# Surrogate-model predictions for real and hypothetical materials (not simulated directly)

Q: What does ML-r2SCAN+rVV10 give for Ti4HfN4 (C2/c, no. 15)?
A: The unscreened free-carrier plasma energy ħω_p is 3.65 eV.